Ga8InC7 [F-43m], Ga migration by the vacancy mechanism, charge: 3, path: the easiest / ML-r2SCAN on a learned potential's paths / migration energy barrier 1.3 eV
Y4CTe2 [C2/m], Te migration by the vacancy mechanism, path: the easiest / ML-r2SCAN on a learned potential's paths / migration energy barrier 1.8 eV
Li3VO4 [I-43m], Li migration by the vacancy mechanism, charge: 1, path: the easiest / ML-r2SCAN on a learned potential's paths / migration energy barrier 0.5 eV
MgIn10Se16 [P-4m2, #115], In hopping between interstitial positions, ion charge: 2, path: the easiest / ML-HSE06 on a learned potential's paths / migration energy barrier 0.9 eV
AuAs2Te4 [R-3m], Au migration by the vacancy mechanism, charge: 2, path: the easiest / ML-HSE06 on a learned potential's paths / migration energy barrier 1.2 eV
LaAg3Zn [I4mm, #107], Ag vacancy diffusion, path: the easiest / ML-r2SCAN on a learned potential's paths / migration energy barrier 0.3 eV
Sr3Sn2O7 [P4122], O migration by the vacancy mechanism, charge: -2, path: the easiest / ML-r2SCAN on a learned potential's paths / migration energy barrier 0.5 eV
Li2CeMgSe4 [P2/m], Li migration by the vacancy mechanism, charge: 1, path: the easiest / ML-r2SCAN+rVV10 on a learned potential's paths / migration energy barrier 0.5 eV